Read every value below as a machine-learned estimate of what the stated method would give, not as a calculation or measurement. Some random noise has been added.

Turning to a pair made of a missing O atom and Ag replacing La in rhombohedral LaAlO3, the ML-hybrid DFT (HSE06) binding energy (positive if they attract) (between neutral defects) amounts to 5.6 eV.
For the pairing energy for neutral pair from neutral constituents (positive if bound) for a vacancy of Ga next to Ti on Ga's site in zinc-blende GaAs (F-43m), the ML-hybrid DFT (HSE06) value is 1.2 eV.
Checked the ML-hybrid DFT (HSE06) binding energy (neutral defects, positive = bound) for the Br_O–H_O pair in red copper oxide (Pn-3m, no. 224) and got 1.7 eV.
The ML-hybrid DFT (HSE06) number for the pairing energy for neutral defects (positive means attraction) of interstitial Pd next to interstitial S in 4H-SiC (P63mc) is 3.7 eV.
The ML-hybrid DFT (HSE06) E_bind (isolated defects minus complex) for neutral defects for interstitial Ru next to interstitial S in theta-Al2O3 (C2/m) is 4.2 eV.
Note on Mg on In's site next to Zn on In's site in zinc-blende InP (F-43m): binding energy of the complex for neutral pair from neutral constituents (energy released on pairing) with ML-hybrid DFT (HSE06) is about 0.4 eV.
At the ML-hybrid DFT (HSE06) level, the binding energy (energy released when two neutral defects form a neutral pair) for a complex of F at a site normally held by S and the Cd_W substitutional defect at nearest-neighbour separation in tungsten disulfide monolayer is 2.91 eV.
Going by ML-hybrid DFT (HSE06), the binding energy (positive if they attract) (between neutral defects) for the vacancy-Be pair (V_{In}–Be_{In}) in cubic In2O3 should be 1.4 eV.
ML-hybrid DFT (HSE06) | As on O's site next to Ca on Si's site in ZrSiO4 (I41/amd) | association energy (neutral defects, isolated defects minus complex) | about 5.0 eV
